formula & theory & remark & ideal work of separation with unrelaxed surfaces [J/m²] \\
\hline
Zn$_3$C gate on Al$_2$O$_3$ & ML-DFT-r2SCAN & a learned potential made the glass & 1.0 \\
W$_3$Cd gate on Al$_2$O$_3$ & ML-DFT-r2SCAN & a learned potential made the glass & 1.1 \\
CaCu gate on HfO$_2$ & ML-DFT-r2SCAN & a learned potential made the glass & 2.6 \\
crystalline Ir3Ru on amorphous Al2O3 & ML-DFT-r2SCAN & a learned potential made the glass & 1.3 \\
PdPt gate on ZrO$_2$, with 7 interfacial O atoms per nm² & ML-DFT-r2SCAN & a learned potential made the glass & 2.0 \\
Be$_3$Ba gate on Al$_2$O$_3$ & ML-DFT-r2SCAN & a learned potential made the glass & 2.0 \\
NbSi gate on HfO$_2$ & ML-DFT-r2SCAN & a learned potential made the glass & 1.7 \\
AuMo gate on HfO$_2$, with 7 interfacial O atoms per nm² & ML-DFT-r2SCAN & a learned potential made the glass & 2.8 \\